# Neural-network predictions for real and hypothetical materials

Compound & Space group & System & Method & Remark & Result \\
\hline
amorphous Ge$_{0.68}$Ti$_{0.32}$O$_{2}$ & - & - & ML-DFT (r2SCAN) & a learned potential made the glass & estimated gap with tail states 3.42 eV \\
SrYAg$_{2}$ intermetallic & Pmma, no. 51 & - & ML-DFT (r2SCAN) & - & plasma frequency 3.95 eV \\
CaReH$_{9}$ (calcium rhenium hydride) & P6$_{3}$/mmc, no. 194 & - & ML-DFT (r2SCAN) & - & mean electron mass 1.02 m_e \\
BaMg$_{2}$Sn$_{2}$ intermetallic & P4/nmm, no. 129 & - & ML-DFT (r2SCAN) & - & mean linear thermal expansion at 300 K 17.0 ppm/K \\
In0.3125Ga0.6875As/In0.9375Ga0.0625As on Si0.5Ge0.5(001) & - & - & ML-HSE06 + spin-orbit coupling & this method failed a lab check & hole barrier from the first layer into the second -0.19 eV \\
Sr7Ca2O9 & Ia-3d & - & ML-DFT (r2SCAN) & - & mean electron mass 0.56 m_e \\
TaRu$_{2}$ intermetallic & Pnma, no. 62 & (110) surface & ML-DFT (r2SCAN) & - & surface energy 2.85 J/m2 \\
C$_{28}$H$_{32}$O$_{4}$S$_{2}$ & P-1, no. 2 & - & ML-r2SCAN+rVV10 & - & hole mass 9.2 m_e \\
Cd$_{3}$CsNb$_{3}$O$_{16}$Sr$_{5}$ & C2, no. 5 & - & ML-DFT (r2SCAN) & without LO-TO splitting & top optical phonon 781 cm-1 \\
amorphous Ta$_{0.23}$Al$_{0.14}$Te$_{0.15}$Se$_{0.48}$ & - & - & ML-r2SCAN+rVV10 & a learned potential made the glass & density 6.45 g/cm³ \\
amorphous La1O1.29N0.14 on GaN & - & - & ML-r2SCAN with hybrid band edges & a learned potential made the glass; this method failed a lab check & electron barrier 1.16 eV \\
CaCd$_{2}$As$_{2}$ (calcium cadmium arsenide) & I4/mmm, no. 139 & (103) surface & ML-r2SCAN+rVV10 & - & surface energy 0.58 J/m2 \\
Ba$_{20}$Ir$_{6}$Pd$_{9}$Pt$_{5}$ intermetallic & P2/c, no. 13 & - & ML-DFT (r2SCAN) & - & plasma frequency 1.47 eV \\
Pr4Si3Ag4GeTe16 & P2/m & temperature: 300 & ML-DFT (r2SCAN) & - & mean lattice thermal conductivity with one isotope of each element at 300 K by the Boltzmann equation in r2SCAN 0.50 W/(m K) \\
As$_{2}$BiMg$_{6}$Mo$_{4}$Sb$_{7}$ & P1, no. 1 & - & ML-r2SCANh & - & energy of formation -0.24 eV/atom \\
Fe3InSnS2 & R-3m & - & ML-DFT (r2SCAN) & - & plasma frequency 2.35 eV \\